Estimates, from a fitted model

Each compound, then its ML-estimated energy gap [eV]
K₂WI₆ = 1.11
K₂SeO₃ = 4.97
TaTi0.8Ge0.2O4 = 3.12
CsTb₀.₇Nd₀.₃CdTe₃ = 1.74
KCo₁.₂₅Fe₀.₇₅S₂ = 0.55
GeC4Au4 = 1.47
Sr(CoO₂)₂ = 1.36
P212121 Cs2BaGe3Te8 = 1.07
Ag2GeO3 = 1.96
K₀.₉Rb₀.₁BaF₃ = 9.90
CsFe₂GeF = 1.29
BeSiP₂ = 2.02
Li₂Si₆O₁₃ = 8.36
LaAsCu₂O₆ = 2.60
Ba₀.₉Sr₀.₁Si₂ = 1.24
Eu₃In₂O₆ = 1.76
I41/amd Tb0.995Eu0.005PO4 = 8.28
K₉Sc₁₃S₂₄ = 2.78
Pnma YIrO3 = 1.88
Ge0.5Sn0.5H8N2Cl6 = 4.14
Ce4FeSc2Se10 = 0.93
CsZn₄(BO₃)₃ = 3.20
CrFeSeF = 1.46
RbSmTe₂ = 2.21